Estimated by a model fitted to DFT

| crystal | functional | remark | ideal work of separation [J/m^2] |
|---|---|---|---|
| fcc Cu (100) deposited on body-centered cubic W (110) | surrogate r2SCAN+rVV10 | - | 4.58 |
| hexagonal Ru (10-11) deposited on tetragonal MoSi2 (101) | surrogate r2SCAN+rVV10 | - | 5.07 |
| tetragonal Ti5Si4 (001) deposited on hexagonal CdS (10-10) | surrogate r2SCAN+rVV10 | this method failed a lab check: work of separation | 1.82 |
| trigonal Li2CeP2 (0001) deposited on trigonal La2O2S (0001) | surrogate r2SCAN+rVV10 | - | 1.37 |
| Mo2N (101) covered by Cu (001) | surrogate r2SCAN+rVV10 | this method has passed no lab check, and failed one on pairs that react | 3.07 |
| tetragonal SrGa4 (112) deposited on B35 CoSn (0001) | surrogate r2SCAN+rVV10 | - | 2.52 |
| P213 RhSi(100) on Pm-3m LaCd(110) | surrogate r2SCAN+rVV10 | - | 2.56 |
| cubic BaF2 (111) deposited on trigonal CaMg2As2 (0001) | surrogate r2SCAN+rVV10 | - | 1.2 |
| cubic FeNi3 (111) deposited on tetragonal ZrS (001) | surrogate r2SCAN+rVV10 | - | 1.91 |
| hexagonal Co (0001) deposited on rhombohedral Sb2Te3 (0001) | surrogate r2SCAN+rVV10 | this method failed a lab check: work of separation | 1.31 |
| P63mc BeO(0001)A on Fdd2 PdF4(010) | surrogate r2SCAN+rVV10 | - | 2.77 |
| rhombohedral SrNiF6 (11-20) deposited on cubic CeO2 (111) | surrogate r2SCAN+rVV10 | - | 0.98 |
| cubic TaC (100) deposited on orthorhombic ZrSi (010) | surrogate r2SCAN+rVV10 | - | 1.8 |
| monoclinic MoO2 (010) deposited on cubic TaC (100) | surrogate r2SCAN+rVV10 | - | 1.33 |
| F-43m GaAs(110) on Pnnm RuSb2(110) | surrogate r2SCAN+rVV10 | - | 0.74 |
| cubic Cu3Au (111) deposited on rhombohedral MoS2 (0001) | surrogate r2SCAN+rVV10 | this method failed a lab check: work of separation | 0.94 |
| hexagonal LiPd (10-10) deposited on orthorhombic In4Te3 (010) | surrogate r2SCAN+rVV10 | this method failed a lab check: work of separation | 1.04 |
| Fd-3m HfMo2(111) on C2 Ni5Ge3(100) | surrogate r2SCAN+rVV10 | - | 4.71 |
| orthorhombic PtGe2 (110) deposited on cubic MgAl2O4 (100) | surrogate r2SCAN+rVV10 | this method failed a lab check: work of separation | 1.01 |
| cubic CsHgF3 (100) deposited on GaSe (0001) [P63/mmc] | surrogate r2SCAN+rVV10 | - | 0.39 |
| B2 NdCd (100) deposited on monoclinic Pt3Si (110) | surrogate r2SCAN+rVV10 | - | 3.97 |
| P42/mnm TiO2(110) on Pa-3 MgSe2(110) | surrogate r2SCAN+rVV10 | - | 1.2 |
| rhombohedral CuGaO2 (01-12) deposited on hexagonal AgCoO2 (10-10) | surrogate r2SCAN+rVV10 | - | 1.31 |
| hexagonal CrSb (10-10) deposited on cubic SrZrO3 (100) | surrogate r2SCAN+rVV10 | this method failed a lab check: work of separation | 0.65 |
| orthorhombic Pd2B (010) deposited on trigonal SnS2 (0001) | surrogate r2SCAN+rVV10 | this method failed a lab check: work of separation | 1.06 |
| Pnnm Ti2Se(010) on R-3 CrGeTe3(0001) | surrogate r2SCAN+rVV10 | this method failed a lab check: work of separation | 1.36 |
| orthorhombic Ti9Se2 (010) deposited on anti-ThCr2Si2-type La2BiO2 (103) | surrogate r2SCAN+rVV10 | - | 1.48 |
| NaCl-type NaI (100) deposited on cubic CdSe (100) | surrogate r2SCAN+rVV10 | - | 0.42 |
| chalcopyrite CuInTe2 (110) deposited on hexagonal CrSi2 (10-10) | surrogate r2SCAN+rVV10 | - | 1.75 |
| Ta3N5 (110) covered by In (101) | surrogate r2SCAN+rVV10 | this method failed its lab check | 0.9 |
| tetragonal AgAlS2 (101) deposited on cubic Mg3P2 (110) | surrogate r2SCAN+rVV10 | - | 1.24 |
| P6/mmm YCu5(10-10) on Cmcm SrSn(001) | surrogate r2SCAN+rVV10 | - | 1.64 |